Rough figures, taken from calculations and perturbed at random.

For the copper Σ5(210) boundary with an interstitial sulfur impurity at site #1, the segregation energy per defect at the approximate r2SCAN (Ansatz, on a learned potential's structure, grain ang: 16, mesh ang: 48, relaxed ang: 11) level of theory is about -1.21 eV.
For a system consisting of a (20-21) grain boundary in ruthenium with sulfur filling interstice 1 and oxygen replacing the host atom at the open site, the approximate r2SCAN (Ansatz, on a learned potential's structure, grain ang: 16, mesh ang: 48, relaxed ang: 11) segregation energy per defect is about -1.59 eV.
The approximate r2SCAN (Ansatz, on a learned potential's structure, mesh ang: 32) number for the segregation energy per defect of a Σ = 5 (210) iridium grain boundary with chlorine segregated to the tight substitutional site is about -0.76 eV.
In the case of a (10-11) grain boundary in Ru with interstitial Si at site 2, the segregation energy per defect from approximate LDA (VASP, on a learned potential's structure, mesh ang: 32) is 1.65 eV.
When a Σ3(111) grain boundary in Rh with P at interstitial site 1 is treated with approximate LDA (VASP, on a learned potential's structure, mesh ang: 32), the segregation energy per defect is about -0.06 eV.
Here the segregation energy per defect for the S-doped Cu Σ17(530) grain boundary (tight substitutional site) is given by approximate r2SCAN (VASP, on a learned potential's structure, cutoff ev: 450, mesh ang: 32) as about -1.16 eV.
